Within ML-r2SCAN+rVV10, C26H14Cl2Sb2O4 (space group P-1, no. 2) is found to have a mdh* of 5.7 m₀.

CuFeIr4Se8 (space group P21) was studied in ML-r²SCAN, where its mdh* equals 2.42 m₀.

Within ML-r2SCAN+U, Sr2YCoO5 (space group P21/c) is found to have a mdh* of 11.1 m₀.

Within ML-r2SCAN+rVV10, Rb2Zn2In2Te2Br13 (space group P-1, no. 2) is found to have a mdh* of 7.0 m₀.